Estimates, from a fitted model

Bear in mind that Mo2Se9 has an ML-estimated heat conductivity of 2.99 W/(m K).
ML-estimated heat conductivity of Lu1.99Ni0.01O3 is 16 W m⁻¹ K⁻¹ at RT.
Sample: S11Te4Yb2. Known ML-estimated room-temperature thermal conductivity: 0.450 W/mK.
The ML-estimated total thermal conductivity of S2Te is 2.36 W/(m K).
The ML-estimated thermal conductivity of Sb1.2Bi0.8Te3, for what it's worth, is 0.9 W/(m K).
It is well established that the ML-estimated thermal conductivity of Tl2GeS3 is 0.65 W/(m K).
The ML-estimated heat conductivity of AlO6Y3 is close to 0.056 W/(cm K).
Likewise, SiTe3Tl3 possesses an ML-estimated thermal conductivity of 0.357 W m⁻¹ K⁻¹.
OK so CdBiSe0.06S0.94Cl2 has an ML-estimated room-temperature thermal conductivity of 1.88 W/(m K).
Exercise 4. Use the fact that the ML-estimated room-temperature thermal conductivity of Nd2O10Te2W is 0.0424 W/(cm K).
Among its properties, Ta0.96W0.04C has an ML-estimated total thermal conductivity of 56 W m⁻¹ K⁻¹.
As discussed, the ML-estimated total thermal conductivity of MgO4SrTi is 1.86 W/(m K).